Calculated results with some random noise added

4H-carborundum, Si_C-O_i complex; approximate hybrid DFT (HSE06); (0/2-) transition level above the valence band 2.75 eV
monoclinic HfO2 [P21/c], N on O's site next to interstitial Cu; approximate hybrid DFT (HSE06); (4+/2+) transition level above the valence band 1.11 eV